Within an ML model of a dielectric-dependent hybrid+SOC, β-AlIn0.25Ga0.75O3/β-Al1.25In0.5Ga0.25O3 on β-Al0.75In0.5Ga0.75O3(010) (remark: this method failed a lab check) is found to have an electron barrier from the first layer into the second of -0.16 eV.
Within ML-r²SCAN+rVV10, amorphous La71Ga20Sn9 oxide (remark: a learned potential made the glass) is found to have a density of 6.09 g/cm³.